Estimates for ideal, clean interfaces

1. NiSi$_2$(111) on PdSb$_2$(100): ML-estimated r2SCAN+rVV10 work per unit area to separate the interface into two free surfaces 1.34 J/m²
2. V(110) on ZrCl$_2$(0001): ML-estimated r2SCAN+rVV10 (remark: this method failed a lab check: work of separation) work per unit area to separate the interface into two free surfaces 0.33 J/m²